BiOBr [P4/nmm]
functional: ML-r²SCAN+rVV10
average phonon wavenumber: 193 cm-1

Y₂La₃Al₆ [P6̄m2]
functional: ML-DFT-r2SCAN
elastic modulus c44: 37.5 GPa

LiAuTe [F4̄3m]
functional: ML-DFT-r2SCAN
predicted E_gap with SO coupling: 0.00 eV

tetragonal AcOCl(001)/cubic AlAs(100), lattice match 2
functional: ML-r²SCAN+rVV10 with HSE06 band edges
conduction band discontinuity ΔEc (positive if higher in AcOCl): 0.85 eV

CaMgLi₂P₂ [P3̄m1]
functional: ML-r²SCAN+rVV10 shifted to the HSE06 gap
predicted onset energy in excess of the band gap Eg: 1.065 eV

RbMgIBr2 [Cm]
functional: ML-r²SCAN + spin-orbit coupling
CB spin splitting: 0.0 meV

BaPtSeGe₂ [I4̄m2]
functional: ML-DFT-r2SCAN
density of states at the Fermi level: 0.278 per eV per atom

Pd₂Ni₅P₃ [Cmc2₁]
functional: ML-DFT-r2SCAN
DOS at the Fermi level (SOC included): 0.420 per eV per atom

Sc₅ZnAl₂ [I4/mmm]
functional: ML-DFT-r2SCAN
interband contribution to ε2 at 0.5 eV: 45.4

Ba₃ZnZrWO₉ [P3m1]
functional: ML-DFT-HSE06
predicted Eg^dir: 4.40 eV

NaPbSmF6 [P312]
functional: ML-r²SCAN shifted to the HSE06 gap
threshold energy for direct absorption of 1 per micrometer: 6.62 eV

Na₂In₂GaSiBiS₉ [Cc]
functional: ML-DFT-HSE06
predicted E_gap with SO coupling: 2.70 eV